Machine-learning estimates, not calculations

Within ML-estimated r2SCAN+rVV10, Ba(110) on CaO(110) (rock salt structure) (remark: this method failed a lab check: a work of adhesion's change between two substrates) is found to have a W_sep of 1.1 J/m². I4/mcm CuAl2(101) on Cmcm InI(010) was studied in ML-estimated r2SCAN+rVV10 (remark: this method failed a lab check: work of separation), where its W_sep equals 0.7 J/m². the Rh (001)/Sr-ended SrSnO3 (010) (orthorhombic perovskite structure) interface was studied in ML-estimated r2SCAN+rVV10 (remark: this method failed a lab check: a work of adhesion's change between two substrates), where its W_sep equals 1.2 J/m². Within ML-estimated r2SCAN+rVV10, the Pb (111)/ZnAl2O4 (001) (spinel structure) interface (remark: this method failed a lab check: a work of adhesion's change between two substrates) is found to have a W_sep of 0.5 J/m². DyCl3 (001) on top of SrZn2P2 (0001) was studied in ML-estimated r2SCAN+rVV10, where its W_sep equals 0.3 J/m². Within ML-estimated r2SCAN+rVV10, BaSnO3 (100) on top of AlInAs2 (001) [zincblende (100)] is found to have a W_sep of 1.4 J/m². FeAl3Si2 (001) on top of CaSe (100) was studied in ML-estimated r2SCAN+rVV10 (remark: this method failed a lab check: work of separation), where its W_sep equals 1 J/m². the Sc (0001)/Y2Si2O7 (111) (thortveitite structure) interface was studied in ML-estimated r2SCAN+rVV10 (remark: this method failed a lab check: a work of adhesion's change between two substrates), where its W_sep equals 1.7 J/m². Within ML-estimated r2SCAN+rVV10, Hf3AlN (010) on top of AlP (110) (remark: this method failed a lab check: work of separation) is found to have a W_sep of 2.8 J/m². Within ML-estimated r2SCAN+rVV10, ZrB2 (0001) on top of TaSi2 (0001) is found to have a W_sep of 4.9 J/m². Within ML-estimated r2SCAN+rVV10, CdCl2 (0001) on top of BeTe (111)B is found to have a W_sep of 0.2 J/m². Zr2Ni (110) on top of Ti (0001) was studied in ML-estimated r2SCAN+rVV10, where its W_sep equals 4 J/m². monoclinic HfO2 (10-1) on top of MgBr2 (0001) was studied in ML-estimated r2SCAN+rVV10, where its W_sep equals 0.3 J/m². Within ML-estimated r2SCAN+rVV10, MgCl2 (0001) on top of Bi2Te2S (0001) is found to have a W_sep of 0.2 J/m². TiC (100) on top of PtSb (10-11) was studied in ML-estimated r2SCAN+rVV10, where its W_sep equals 2.1 J/m². Within ML-estimated r2SCAN+rVV10, Cmcm TiSi2(010) on P63/mcm Nb5N6(10-10) is found to have a W_sep of 4.3 J/m². Within ML-estimated r2SCAN+rVV10, Pnnm FeSe2(010) on Pm-3m KMgH3(110) is found to have a W_sep of 0.9 J/m². Within ML-estimated r2SCAN+rVV10, Fe3C (110) on top of hexagonal NbN (10-10) is found to have a W_sep of 2.9 J/m². FePt (001) on top of PdTe (10-10) was studied in ML-estimated r2SCAN+rVV10, where its W_sep equals 2.3 J/m². Within ML-estimated r2SCAN+rVV10, WSi2 (001) on top of LaSn3 (111) is found to have a W_sep of 1.9 J/m². I4/mcm TiSb2(112) on P63/mmc Lu(0001) was studied in ML-estimated r2SCAN+rVV10, where its W_sep equals 2.5 J/m². Within ML-estimated r2SCAN+rVV10, Zr2Se (010) on top of Tc (0001) is found to have a W_sep of 3.6 J/m². Within ML-estimated r2SCAN+rVV10, TlI (001) on top of BaCl2 (100) is found to have a W_sep of 0.4 J/m². Within ML-estimated r2SCAN+rVV10, YH2 (111) on top of TiH2 (101) is found to have a W_sep of 1.4 J/m². Within ML-estimated r2SCAN+rVV10, TaB2 (10-11) on top of Bi2GeTe4 (0001) (remark: this method failed a lab check: work of separation) is found to have a W_sep of 0.7 J/m². Within ML-estimated r2SCAN+rVV10, IrGe (001) on top of Ag (100) is found to have a W_sep of 2.2 J/m². NbC (100) on top of CrB (010) was studied in ML-estimated r2SCAN+rVV10, where its W_sep equals 3.8 J/m². Within ML-estimated r2SCAN+rVV10, Pb (111) on top of NdSe (100) is found to have a W_sep of 0.9 J/m². W5Si3 (101) on top of ScB2 (0001) was studied in ML-estimated r2SCAN+rVV10, where its W_sep equals 5.1 J/m². Within ML-estimated r2SCAN+rVV10, Ni (100) on top of Ge2As2Te5 (0001) (remark: this method failed a lab check: work of separation) is found to have a W_sep of 1.9 J/m². Within ML-estimated r2SCAN+rVV10, Ta (110) on top of MgI2 (0001) (remark: this method failed a lab check: work of separation) is found to have a W_sep of 0.3 J/m². bcc W (100) on top of InP (110) was studied in ML-estimated r2SCAN+rVV10 (remark: this method failed a lab check: work of separation), where its W_sep equals 3.1 J/m².